# Values estimated by a neural network for possibly hypothetical materials (not simulated directly)

At the ML-DFT (r2SCAN) level, IrGe/AlGaAs2(110) shows an interfacial energy of 0.88 J/m².
At the ML-DFT (r2SCAN) level, Rh4Y4Si3 [C2/c, No. 15] shows an estimated VBM–CBM gap of 0.00 eV.
According to ML-DFT (r2SCAN), amorphous 84.4SiO2–12.1Sc2O3–3.5La2O3 (mol%) (remark: a learned potential made the glass) has a formation energy per atom of -3.11 eV/atom.
At the ML-r²SCAN with HSE06's shift level, amorphous 59.2BaO–18.3Ta2O5–22.5HfO2 (mol%) (remark: a learned potential made the glass; this method failed a lab check) shows an estimated band gap energy by the Tauc method of 5.28 eV.
At the ML-DFT (r2SCAN) level, a pair of C_Cs and Cs_C antisite defects in Ti6CsC4O4 [P21/m, No. 11] (charge: 0) shows a total energy change on exchanging the positions of two nearby atoms of 6.10 eV.
At the ML-DFT (r2SCAN) level, Ti alloyed with H (T = 600 K) shows a ΔG_seg (bulk → GB) of 0.01 eV.
According to ML-DFT (r2SCAN), the (11-26) surface of Sr2Sc2Cu3Zn12 [R-3m] has a surface energy of 1.12 J/m².
According to ML-DFT (r2SCAN), Al2Ni15Sb3Pd4 [Cmmm] has a compression modulus of 182 GPa.